# Surrogate-model predictions for real and hypothetical materials

Hf2Zr2GaCo2Ni (space group P-4m2)
functional: ML-DFT-r2SCAN
predicted bandgap energy: 0.0 eV